Estimates, from a fitted model

# ML-estimated band gap [electron volts]; ML-estimated thermal conductivity [W/(m K)]; ML-estimated polycrystalline bulk modulus [GPa]
Sr0.952Zn0.048O = 5.43, 4.4, 94
Gd2InSe4Br = 1.72, 0.78, 50
Rb2AgBiI3.1Br2.9 = 2.01, 0.30, 20.2
Zn8Si3O14 = 5.11, 7.0, 130
NaSm5S8 = 2.45, 1.2, 75
Nd2CaCdS5 = 2.34, 1.1, 66
K6Zn(SeO5)2 = 4.26, 1.0, 34.5
K3DyAg4S5 = 2.10, 0.67, 42.8
Cs2AgBiBr2.4I3.6 = 2.07, 0.30, 20.2
rhombohedral KYTe2 (R-3m, #166) = 2.46, 2.2, 29.7
CsInP2Se6 = 2.22, 0.71, 18.4
Ag0.2Li1.8S = 3.59, 2.7, 42.3
aluminum monosulfide = 2.64, 12, 31.9
hexagonal Sc3SCl3O6 (P63/m, #176) = 5.20, 3.1, 46.0
AgIn3Sb2Se2 = 0.34, 1.6, 46.2
Dy2Cd0.98Mg0.02S4 = 2.48, 2.6, 74
SrGdAgSe3 = 2.14, 1.0, 50
cubic Rb0.46Li0.54I (Fm-3m, #225) = 5.51, 0.74, 13.6
CsAlTe2 = 2.76, 1.0, 13.0
YbO12 = 2.42, 1.7, 16.2
Zn0.93Hg0.07Te = 1.88, 3.6, 49.0
LaCoS3 = 0.58, 1.7, 77
Be2.82Zn0.18N2 = 3.97, 18, 210
lithium aluminum disulfide = 4.84, 10, 50
LiScTl2Cl6 = 4.47, 0.57, 21.8
La2TiBi2Te7O10 = 1.53, 1.1, 53
SiCsPO5 = 7.44, 2.0, 51
Tl(BrO3)3 = 4.01, 1.3, 22.2
Nb3Rh2O6F9 = 2.36, 1.9, 39.5
Sn2STe = 0.65, 0.8, 35.4
RbSmHgSe3 = 2.34, 0.67, 30.0
ErTm2I9 = 3.45, 0.65, 15.2